interface between a-Zr₀.₇La₀.₃O₁.₈₅ and SiGe | ML-r2SCAN with hybrid band edges (remark: a learned potential made the glass; this method failed a lab check) | band offset CBM(Zr₀.₇La₀.₃O₁.₈₅) − CBM(SiGe) 1.86 eV
BaSr2Cu4BiS6 in Fdd2 | ML-HSE06 | estimated energy gap 0.00 eV
Fe-B-Nb amorphous alloy (14 at.% B and 11 at.% Nb, balance Fe) | ML-r2SCAN (remark: a learned potential made the glass) | formation energy per atom 0.07 eV atom⁻¹
a-SiYBON (21.3 at.% Si, 15.5 at.% Y, 1.9 at.% B, 45.9 at.% O and 15.3 at.% N) | ML-r2SCAN+rVV10 (remark: a learned potential made the glass) | E-modulus 108 GPa